According to ML-DFT (r2SCAN), V8Ru4Pd3 (space group I4/mmm, tetragonal) has a spin polarization ratio at the Fermi energy (absolute value) of 0.6 %.
According to ML-DFT (r2SCAN), MgRuGe4 (space group I-4, tetragonal) has a spin polarization ratio at the Fermi energy (absolute value) of 4.0 %.
At the ML-DFT (r2SCAN) level, V5Ga3 (space group P63/mcm, hexagonal) shows a spin polarization ratio at the Fermi energy (absolute value) of 0.0 %.
At the ML-DFT (r2SCAN) level, CoInW (space group Pnma, orthorhombic) shows a spin polarization ratio at the Fermi energy (absolute value) of 0.5 %.